Calculated results with some random noise added

| compound | system | theory | remark | result |
|---|---|---|---|---|
| 4H-SiC | P on Si's site next to interstitial N | approximate HSE06 | N_i can rearrange into a lower defect | binding energy (positive if they attract) (P_Si(+1) + N_i(-1) → P_Si–N_i(0)) 0.85 eV |
| wurtzite GaN | Fe_Ga-Li_i pair | approximate HSE06 | - | binding energy (positive if they attract) (Fe_Ga(0) + Li_i(+1) → Fe_Ga–Li_i(+1)) 0.13 eV |